# Output of a DFT surrogate for possibly hypothetical materials

With ML-r2SCAN meta-GGA, we obtain for intermetallic TiMg6In2 (space group C2/m) a daylight through a 10 nm film of 15.3 %.